Estimates, from a fitted model

# ML-estimated melting point [K]; ML-estimated Debye temperature [K]
K<sub>3</sub>LaCl<sub>6</sub>, 939 195
Y<sub>5</sub>Zr<sub>3</sub>, 1556 239
CsPCO, 706 147
LuBr<sub>3</sub>, 1227 136
ZnSMoO<sub>6</sub>, 857 314
hexagonal CrRhSi (P6<sub>3</sub>/mmc, no. 194), 1759 462
La<sub>5</sub>Ir<sub>4</sub>, 1494 156
Zr<sub>0.855</sub>Ga<sub>0.095</sub>Se, 1895 305
Rb<sub>3</sub>GdCl<sub>6</sub>, 1025 168
tetragonal V<sub>2</sub>Ni (I4/mmm, no. 139), 1623 434
YPt<sub>2</sub>Ge<sub>2</sub>, 1653 195
LuCu, 1352 250
Cs<sub>3</sub>Ge<sub>2</sub>, 786 117
DyRe<sub>2</sub>, 2691 242
Ti<sub>0.85</sub>Mn<sub>2.15</sub>, 1582 449
Ce<sub>2</sub>Mg, 842 163
YC, 2322 460
P-3 Na2Ge(AsS3)2, 722 227
ClFe3, 1213 295
MnCuGe, 1045 330
RbZr, 797 111
Al<sub>0.43</sub>Ga<sub>0.57</sub>N, 2298 720
Ti<sub>5</sub>V, 1588 338
BeAg2F4, 758 201
P-1 Er2Se3S9, 790 202
Cs3 Ge3 I12 La6 Nd1, 1159 134
NdGa<sub>6</sub>, 946 298
NCl<sub>3</sub>, 192 160
FeZn, 1308 372
C2NiYb, 1697 413
BaCd<sub>2</sub>Cl<sub>6</sub>, 909 185
As<sub>3</sub>Te<sub>5</sub>, 669 177